Approximate values from a learned model for materials that may not exist:

[ML-r2SCAN] Os3IrCdSr2Rb12O18 (No. 1): mean electron mass = 13.5 m_e
[ML-r2SCAN] SnCd2SiP4 (No. 82): mean electron mass = 0.159 m_e
[ML-r²SCAN+rVV10] nickel iodide (No. 159): mean electron mass = 2.9 m_e
[ML-r²SCAN+rVV10] Pd2SnO6 (C2/m): mean electron mass = 1.11 m_e
[ML-r2SCAN] RaK2Se12O12 (No. 13): mean electron mass = 3.1 m_e
[ML-r²SCAN+rVV10] BaB3O3(OH)5·5H2O (No. 2): mean electron mass = 0.54 m_e
[ML-r²SCAN+rVV10] Si22H16O (P-1): mean electron mass = 1.12 m_e
[ML-r²SCAN+U] KZnP2O8 (No. 2): mean electron mass = 13.0 m_e
[ML-r2SCAN] NiRbAsO4 (No. 11): mean electron mass = 0.57 m_e
[ML-r²SCAN+rVV10] PtLa2CaO6 (No. 14): mean electron mass = 1.99 m_e
[ML-r2SCAN] Ti12Na7O28 (No. 6): mean electron mass = 10.7 m_e
[ML-HSE06 with spin-orbit coupling where it matters, over all directions] BiIn3Se6 (No. 11): mean electron mass = 0.36 m_e
[ML-r²SCAN+U] NiTi7As7SeO30 (No. 13): mean electron mass = 12.4 m_e
[ML-r²SCAN+rVV10] TlCeSe4 (P4/nbm): mean electron mass = 1.79 m_e
[ML-r²SCAN+rVV10] C4H7NS4 (P21): mean electron mass = 3.2 m_e
[ML-r²SCAN+rVV10] CdCeRbSe3 (No. 63): mean electron mass = 16.1 m_e
[ML-r²SCAN+rVV10] CsKTlBr3 (P21/m): mean electron mass = 0.84 m_e
[ML-r²SCAN+rVV10] C12H44Cl12Sc2N6O4 (No. 2): mean electron mass = 25.0 m_e
[ML-r2SCAN] Al4CdAs4S (No. 160): mean electron mass = 0.36 m_e
[ML-r2SCAN] monoclinic TaBiBa2O6: mean electron mass = 0.56 m_e
[ML-r2SCAN] Ba2AlPuO6 (Cm): mean electron mass = 17.2 m_e
[ML-r2SCAN] AgYPoO (No. 129): mean electron mass = 0.224 m_e
[ML-r2SCAN] MoLaN3 (No. 8): mean electron mass = 1.01 m_e
[ML-r²SCAN+U] SnMnRb2Cl6 (No. 225): mean electron mass = 0.61 m_e